Approximate values from a learned model for real and hypothetical materials (not simulated directly)

Q: What does ML-r2SCAN shifted to the HSE06 gap give for silver(I) permanganate (AgMnO$_4$) (P2$_1$/c)?
A: The birefringence Δn at 589 nm is 0.7.

Q: What does ML-r2SCAN+U give for SrMgNiF6 (P-31c)?
A: The F$_{vib}$(100 K) is 48 meV/atom.

Task: estimate the ML-DFT (r2SCAN) result for Th$_3$GeO$_4$ (R-3m).
Answer: average longitudinal optical (LO) phonon energy 48 meV

Task: estimate the ML-DFT (r2SCAN) result for Mo$_{12}$GaZn$_{23}$ (C2/m).
Answer: max. atomic moment 0.36 μ_B

Q: What does ML-DFT (r2SCAN) give for GdIn$_{31}$O$_{48}$ (P2)?
A: The F$_{vib}$(600 K) is -63 meV/atom.

Q: What does ML-r2SCAN + spin-orbit coupling give for Na$_2$Ti(YO$_3$)$_2$ (C2/m)?
A: The conduction-electron spin splitting is 0 meV.

Task: estimate the ML-DFT (r2SCAN) result for Mn$_{11}$Cr$_5$Cd$_7$Cu$_7$ (P2$_1$/m).
Answer: B 84 GPa

Task: estimate the ML-DFT (r2SCAN) result for ordered Ba$_{0.75}$Sr$_{0.25}$Fe$_2$Si$_2$ (P31m).
Answer: V/N 20 A^3/atom

Task: estimate the ML-DFT (r2SCAN) result for ThSnPo (P4/nmm).
Answer: reflectance at 633 nm 37 %

Q: What does ML-DFT (r2SCAN) give for ScHf$_4$Th$_3$N$_8$ (R-3m)?
A: The reflectance at 650 nm is 88 %.

Q: What does ML-r2SCAN+rVV10 give for Rb$_2$TaSBr$_5$ (I4mm)?
A: The predicted spin-orbit-corrected direct band-gap energy is 2.0 eV.

Q: What does ML-DFT (r2SCAN) give for Y$_{10}$Sc$_{15}$Cu$_2$Rh$_3$ (P2/m)?
A: The interband ε$_2$ at 1 eV is 34.

Task: estimate the ML-DFT (r2SCAN) result for Mg$_4$Zn$_2$Sn$_3$ (P1).
Answer: Pugh's ductility index (B/G) 2.6

Q: What does ML-r2SCAN+rVV10 shifted to the HSE06 gap give for CaIn6Se10 (C2)?
A: The predicted absorption onset energy minus bandgap is 0.14 eV.

Q: What does ML-DFT (r2SCAN) give for Rb$_4$Cu$_4$OCl$_{10}$ (C2/c)?
A: The DOS effective mass m$_d$* of the conduction band is 17 m_0.

Task: estimate the ML-DFT (r2SCAN) result for Y6ZrAl2Si18Au11 (P-62m).
Answer: Pugh's ductility index (B/G) 2.6